1. monoclinic V6MoO12 (space group P21/m, monoclinic): ML-r2SCAN intrinsic resistivity at 300 K 115 μΩ-cm
2. orthorhombic La2ScAg (space group Imm2, orthorhombic): ML-r2SCAN intrinsic resistivity at 300 K 91 μΩ-cm
3. tetragonal AlFe6Ni15Ge2 (space group I4mm, tetragonal): ML-r2SCAN intrinsic resistivity at 300 K 12 μΩ-cm
4. NaZn4Cd3 (space group P4/mmm): ML-r2SCAN intrinsic resistivity at 300 K 11 μΩ-cm
5. trigonal Zr10Ga6N (space group P-31m, trigonal): ML-r2SCAN intrinsic resistivity at 300 K 158 μΩ-cm
6. Y2ZrSc12Tl3 (space group P4mm): ML-PBEsol intrinsic resistivity at 300 K 116 μΩ-cm
7. Li7Sm7Zr6Si18 (space group Cmm2): ML-r2SCAN intrinsic resistivity at 300 K 61 μΩ-cm
8. monoclinic Li2Sc4SeS (space group Cm, monoclinic): ML-r2SCAN intrinsic resistivity at 300 K 83 μΩ-cm
9. Zr6In2C (space group Fm-3m): ML-r2SCAN intrinsic resistivity at 300 K 127 μΩ-cm
10. monoclinic Nb2PdSn (space group P21/m, monoclinic): ML-r2SCAN intrinsic resistivity at 300 K 40 μΩ-cm
11. monoclinic K2Rh3Sc6 (space group C2/m, monoclinic): ML-r2SCAN intrinsic resistivity at 300 K 54 μΩ-cm
12. trigonal YLa2Te3 (space group P-3m1, trigonal): ML-PBEsol + spin-orbit coupling intrinsic resistivity at 300 K 40 μΩ-cm